| Compound | Symmetry | System | Theory | Remark | Result |
|---|---|---|---|---|---|
| PtBi<sub>2</sub> in contact with AlGaSb<sub>2</sub>(001) | - | - | ML-DFT (r2SCAN) | - | interfacial energy 0.55 J m⁻² |
| CuAu(101)/SnO<sub>2</sub>(101) | - | - | ML-r2SCAN+rVV10 with HSE06 band edges | - | n-SBH 0.05 eV |
| β-Al1.25In0.25Ga0.5O3/β-In0.25Ga1.75O3 on β-Al0.75Ga1.25O3(001) | - | - | an ML model of a dielectric-dependent hybrid with spin–orbit coupling | this method failed a lab check | conduction band offset (second layer relative to the first layer) -0.85 eV |
| Al(001)/Ta-terminated TaB<sub>2</sub>(0001) | - | - | ML-r2SCAN+rVV10 | this method failed a lab check | work of separation W<sub>sep</sub> 4.31 J m⁻² |
| AlSeBr | Pbca | (001) surface | ML-r2SCAN+rVV10 | - | ionization potential 7.08 eV |
| Ba<sub>2</sub>Mo<sub>3</sub>As<sub>3</sub> | P-6m2 | - | ML-DFT (r2SCAN) | - | modulus of rigidity (G) 35.4 GPa |
| amorphous Al60Mg27Si13 oxide | - | - | ML-DFT (r2SCAN) | a learned potential made the glass | total dielectric constant (electronic + ionic) 8.1 |
| InPTe<sub>4</sub> | P-42c | vacancy on the Te sublattice (VTe) | ML-r2SCAN+rVV10 with HSE06 band edges | further charges may be stable | (0/-) defect level above the top of the valence band 0.92 eV |
| a-SiO<sub>2</sub>-Sc<sub>2</sub>O<sub>3</sub>-Y<sub>2</sub>O<sub>3</sub> (molar ratio 81.7:11.8:6.5) | - | - | ML-DFT (r2SCAN) | a learned potential made the glass | estimated band gap (tail states included) 4.50 eV |
| crystalline W<sub>3</sub>Mo/a-SiO<sub>2</sub> gate stack | - | - | ML-DFT (r2SCAN) | a learned potential made the glass | unrelaxed work of separation 1.69 J m⁻² |
| Hf<sub>3</sub>Zr<sub>2</sub>Sc<sub>5</sub>O<sub>15</sub> | Pmmn | - | ML-hybrid DFT (HSE06) | - | estimated band gap 0.41 eV |
| C<sub>24</sub>H<sub>34</sub>O<sub>6</sub> | C2 | - | ML-r2SCAN+rVV10 | - | m<sub>e</sub>* 7.8 m0 |
| amorphous Sb45S46Te9 | - | - | ML-DFT (r2SCAN) | a learned potential made the glass | total dielectric constant (electronic + ionic) 26.6 |
| Y3Al on amorphous ZrO2 | - | - | ML-DFT (r2SCAN) | a learned potential made the glass | unrelaxed work of separation 4.41 J m⁻² |
| Mn<sub>2</sub>Fe<sub>7</sub>Cu<sub>7</sub> | P2/m | - | ML-DFT (r2SCAN) | - | estimated band gap 0.00 eV |
| C<sub>12</sub>H<sub>9</sub>Na<sub>3</sub>N<sub>2</sub>Mg | P-1 | - | ML-hybrid DFT (HSE06) | - | estimated band gap 3.38 eV |